Learned estimates of DFT results for known or invented materials (not first-principles results):

We ran ML-r²SCAN on MgNiO2 in Pmc21 and found that its Fröhlich electron-phonon coupling parameter for holes is 3.